Ga5P3Se3 in No. 25 was studied in ML-HSE, where its estimated band gap equals 1.50 eV.
Within ML-HSE, In2K8Na2OS7 in No. 2 is found to have an estimated band gap of 3.31 eV.